Q: What does ML-r2SCAN+rVV10 give for cubic Au (111) with a cubic Li (100) overlayer?
A: The Φ(Li) − Φ(Au) is -2.23 eV.

Task: estimate the ML-r2SCAN+rVV10 result for orthorhombic Cu3Al (100) with a cubic ScPd3 (110) overlayer.
Answer: Φ(ScPd3) − Φ(Cu3Al) -0.38 eV

Q: What does ML-r2SCAN+rVV10 give for hexagonal Ni3N (0001) with a tetragonal Zr2Ni (110) overlayer?
A: The Φ(Zr2Ni) − Φ(Ni3N) is -1.96 eV.

Q: What does ML-r2SCAN+rVV10 give for Fm-3m LaTe(100) on Fd-3m YRh2(111)?
A: The Φ(LaTe) − Φ(YRh2) is -0.78 eV.

Task: estimate the ML-r2SCAN+rVV10 result for tetragonal ZrAl3 (001) with a cubic Fe3Al (111) overlayer.
Answer: Φ(Fe3Al) − Φ(ZrAl3) -0.39 eV

Q: What does ML-r2SCAN+rVV10 give for rhombohedral Ni3S2 (10-11) with a cubic Li (110) overlayer?
A: The Φ(Li) − Φ(Ni3S2) is -1.43 eV.

Q: What does ML-r2SCAN+rVV10 give for cubic HfMo2 (111) with a hexagonal WC (10-10) overlayer?
A: The Φ(WC) − Φ(HfMo2) is 0.95 eV.

Task: estimate the ML-r2SCAN+rVV10 result for orthorhombic VB (010) with a cubic Ni (110) overlayer, fit 3.
Answer: Φ(Ni) − Φ(VB) 0.40 eV

Q: What does ML-r2SCAN+rVV10 give for Pm-3m BaMoO3(100) on I4/mcm Nb5Si3(100)?
A: The Φ(BaMoO3) − Φ(Nb5Si3) is -0.69 eV.

Task: estimate the ML-r2SCAN+rVV10 result for cubic Au (110) with a cubic Ir (110) overlayer.
Answer: Φ(Ir) − Φ(Au) -0.04 eV

Q: What does ML-r2SCAN+rVV10 give for monoclinic MoTe2 (001) with a cubic HoTe (100) overlayer?
A: The Φ(HoTe) − Φ(MoTe2) is -1.50 eV.

Q: What does ML-r2SCAN+rVV10 give for hexagonal LaCu2 (10-11) with a cubic TaC (100) overlayer?
A: The Φ(TaC) − Φ(LaCu2) is 0.38 eV.

Task: estimate the ML-r2SCAN+rVV10 result for cubic TmTl (110) with a hexagonal Mg (0001) overlayer, fit 2.
Answer: Φ(Mg) − Φ(TmTl) 0.00 eV

Q: What does ML-r2SCAN+rVV10 give for tetragonal Ni3P (110) with an orthorhombic Ru2Si (001) overlayer?
A: The Φ(Ru2Si) − Φ(Ni3P) is -0.17 eV.

Task: estimate the ML-r2SCAN+rVV10 result for cubic Co2MnSi (111) with a hexagonal Ti (0001) overlayer.
Answer: Φ(Ti) − Φ(Co2MnSi) 0.61 eV

Q: What does ML-r2SCAN+rVV10 give for hexagonal Pt2Ge (10-10) with a hexagonal Ti (0001) overlayer?
A: The Φ(Ti) − Φ(Pt2Ge) is -0.43 eV.